Surrogate-model predictions

Q: What does ML-predicted r2SCAN+rVV10 give for the IrO$_2$(100)–Ga(010) interface (remark: this method has passed no lab check, and failed one on pairs that react)?
A: The work of separation is 3.31 J/m².

Q: What does ML-predicted r2SCAN+rVV10 give for Fm$\bar{3}$m HfN(100)/I4/m Ga$_2$Te$_5$(101) (remark: this method failed a lab check: work of separation)?
A: The work of separation is 1.39 J/m².

Q: What does ML-predicted r2SCAN+rVV10 give for P6$_3$/mmc Nd(0001)/P2$_1$3 FeSi(100) (remark: this method failed a lab check: work of separation)?
A: The work of separation is 3.41 J/m².

Q: What does ML-predicted r2SCAN+rVV10 give for the NiSi$_2$(111)–Ir(001) interface (remark: this method has passed no lab check, and failed one on pairs that react)?
A: The work of separation is 4.66 J/m².

Q: What does ML-predicted r2SCAN+rVV10 give for Fm$\bar{3}$m ZrO$_2$(111)/Fm$\bar{3}$m SrO(100)?
A: The work of separation is 0.5 J/m².

Task: estimate the ML-predicted r2SCAN+rVV10 result for Im$\bar{3}$m Na(100)/P6$_3$/mmc Pt$_2$B(0001).
Answer: work of separation 1.89 J/m²

Q: What does ML-predicted r2SCAN+rVV10 give for Pm-3m Ni3Ge(111) on I4/mmm MoSi2(101)?
A: The work of separation is 3.87 J/m².

Q: What does ML-predicted r2SCAN+rVV10 give for the LiGaO$_2$(010)–Pd(001) interface (remark: this method failed a lab check: a work of adhesion's change between two substrates)?
A: The work of separation is 1.49 J/m².

Q: What does ML-predicted r2SCAN+rVV10 give for R$\bar{3}$m Bi$_4$Se$_3$(0001)/P$\bar{3}$m1 Ag$_2$F(10$\bar{1}$0)?
A: The work of separation is 0.73 J/m².

Q: What does ML-predicted r2SCAN+rVV10 give for I4$_1$md NbP(001)/P2$_1$/m Zn$_3$Mo$_2$O$_9$(001) (remark: this method failed a lab check: work of separation)?
A: The work of separation is 2.53 J/m².

Q: What does ML-predicted r2SCAN+rVV10 give for I4/mmm NbPd$_3$(001)/I$\bar{4}$2d CuGaSe$_2$(101) (remark: this method failed a lab check: work of separation)?
A: The work of separation is 2.19 J/m².

Task: estimate the ML-predicted r2SCAN+rVV10 result for I4/mmm K$_2$MgH$_4$(001)/P4/nmm NaMgAs(001).
Answer: work of separation 0.31 J/m²